Estimated by a model fitted to DFT

According to estimated DFT-HSE06, the B-O pair (B_C–O_Si) in 4H-silicon carbide (remark: shallow levels aren't counted) has a transition level above valence band (+1/0) of 1.4 eV. At the ML-predicted DFT-HSE06 level, Br migration by the vacancy mechanism in SiO2 (P3221) (α-quartz, on O's site, paired with a vacancy of O, charge +1) shows a migration barrier of 4.89 eV. At the ML-predicted DFT-HSE06 level, the As-C pair (As_Si–C_Zr) in zirconium silicate (#141) shows a binding energy (positive if they attract) (between neutral defects) of 1.49 eV. At the ML-estimated DFT-HSE06 level, Be replacing Zr adjacent to a vanadium interstitial in baddeleyite (zirconia) (remark: shallow levels aren't counted) shows a transition level above valence band (+1/0) of 3.09 eV. According to surrogate DFT-HSE06, the Lu-Ti pair (Lu_Hf–Ti_Hf) in hafnium oxide (#29) has a binding energy (positive if they attract) (Lu_Hf(-1) + Ti_Hf(0) → Lu_Hf–Ti_Hf(-1)) of 0.12 eV. At the estimated DFT-r2SCAN level, O migration by the vacancy mechanism in GaP (F-43m) (zinc-blende, on P's site, paired with a vacancy of P, charge -2) shows a migration barrier of 2.7 eV. According to ML-predicted DFT-HSE06, the Ge-vacancy pair (Ge_W–V_Se) in 2H-tungsten diselenide has a binding energy (positive if they attract) (Ge_W(-2) + v_Se(0) → Ge_W–v_Se(-2)) of 0.43 eV. At the ML-DFT-HSE06 level, Hf on Ga's site next to Mg on Ga's site in wurtzite GaN (P63mc) shows a binding energy (positive if they attract) (Fermi level at mid-gap) of 0.54 eV. According to ML-predicted DFT-HSE06, the W-Mn pair (W_In–Mn_i) in c-indium oxide (remark: shallow levels aren't counted) has a transition level above valence band (+5/+4) of 1.04 eV. According to ML-predicted DFT-HSE06, the Li-Mn pair (Li_i–Mn_i) in gallium arsenide has a binding energy (positive if they attract) (Li_i(+1) + Mn_i(0) + e⁻ → Li_i–Mn_i(0)) of 0.22 eV. According to ML-estimated DFT-HSE06, the La-H pair (La_Y–H_i) in cubic yttrium oxide has a binding energy (positive if they attract) (La_Y(0) + H_i(+1) → La_Y–H_i(+1)) of 0.02 eV. At the ML-DFT-HSE06 level, Sr on Al's site next to W on Al's site in alpha-Al2O3 (R-3c) shows a binding energy (positive if they attract) (Sr_Al(0) + W_Al(+3) → Sr_Al–W_Al(+3)) of 0.48 eV. According to estimated DFT-HSE06, the Ga-Si pair (Ga_Sn–Si_Sn) in cassiterite (tin dioxide) (remark: shallow levels aren't counted) has a transition level above valence band (+1/0) of 0.53 eV. According to ML-predicted DFT-HSE06, Ca on Si's site next to P on Si's site in β-Si3N4 (P63/m) has a binding energy (positive if they attract) (Ca_Si(-1) + P_Si(+1) → Ca_Si–P_Si(0)) of 1.26 eV. According to ML-estimated DFT-r2SCAN, diffusion of N-site Zr via N vacancies in titanium nitride has a migration barrier of 3.76 eV. At the ML-DFT-r2SCAN level, interstitial vanadium diffusion in molybdenum disulfide (#194) (bulk 2H, doubly positive) shows a migration barrier of 1.39 eV. At the surrogate DFT-HSE06 level, Hf migration by the interstitial mechanism in ZnTe (F-43m) (zinc-blende, charge +2) shows a migration barrier of 1.59 eV. According to ML-DFT-HSE06, C on Ge's site next to interstitial Cu in diamond-cubic Ge (Fd-3m) has a binding energy (positive if they attract) (C_Ge(0) + Cu_i(+1) → C_Ge–Cu_i(+1)) of 0.03 eV. At the ML-predicted DFT-HSE06 level, the Ge-P pair (Ge_Cd–P_Te) in cadmium telluride shows a binding energy (positive if they attract) (Fermi level at the valence band's top) of 0.65 eV. At the ML-estimated DFT-HSE06 level, Sc on Hf's site next to interstitial Be in HfZrO4 (Pc) (an ordered alloy) (remark: shallow levels aren't counted) shows a transition level above valence band (-1/-3) of 5.44 eV. According to surrogate DFT-HSE06, C on O's site next to interstitial O in beta-Ga2O3 (C2/m) has a binding energy (positive if they attract) (between neutral defects) of 2.03 eV. According to surrogate DFT-HSE06, the vacancy-Na pair (V_Si–Na_i) in silicon (remark: shallow levels aren't counted) has a transition level above valence band (0/-1) of 0.69 eV. At the ML-predicted DFT-HSE06 level, Nb on La's site next to interstitial O in hexagonal La2O3 (P-3m1) shows a binding energy (positive if they attract) (between neutral defects) of 4.18 eV. According to surrogate DFT-HSE06, the Mn-O pair (Mn_Al–O_i) in aluminum nitride has a binding energy (positive if they attract) (between neutral defects) of 0.86 eV. According to estimated DFT-r2SCAN, interstitial Cu diffusion in tungsten disulfide (#194) (bulk 2H, net charge 0) has a migration barrier of 0.65 eV. According to ML-DFT-HSE06, the C-Zr pair (C_O–Zr_Ti) in rutile titanium dioxide (#136) has a binding energy (positive if they attract) (C_O(-2) + Zr_Ti(0) → C_O–Zr_Ti(-2)) of -0.27 eV. At the estimated DFT-HSE06 level, the O-Zr pair (O_Ce–Zr_Ce) in cubic ceria (remark: shallow levels aren't counted) shows a transition level above valence band (+3/+2) of 0.65 eV.